Values estimated by a neural network for known or invented materials (not first-principles results).

When Sr2IrGaN (space group P4/mmm) is calculated with ML-r2SCAN, the reflectance at a wavelength of 633 nm is 62.7 %.